Estimates, from a fitted model

# ML-estimated a lattice parameter [Angstrom]; ML-estimated T_m [kelvins]; ML-estimated shear modulus [GPa]
Cs2SrH4 (I4/mmm, tetragonal), 5.065 812 9
MoTe0.37Se1.63 (P63/mmc), 3.312 1480 33
CrSnAsO6 (P4_2nm, tetragonal), 4.714 1710 110
Na2HgTe (F-43m, cubic), 7.16 918 13
EuRh2S2 (I4/mmm), 4.145 1627 44
Nb3Ge0.2Rh0.8 (Pm-3n, cubic), 5.418 1998 90
Mn3Cr2Si3S12 (Ia-3d, cubic), 10.74 1352 35
PrPd2Sn2 (I4/mmm), 4.529 1601 30